Rough figures, taken from calculations and perturbed at random

According to approximate r2SCAN, B_Si bound to a nearest-neighbour Si vacancy [0] in SiC (F-43m) (3C, unpaired electrons: 1) has a diffusion barrier (in all three dimensions) of 6.11 eV.

At the approximate r2SCAN level, the interstitial Zn atom carrying total charge +2 in CaF2 (Fm-3m) (fluorite-type) shows an activation energy for migration (in all three dimensions) of 1.9 eV.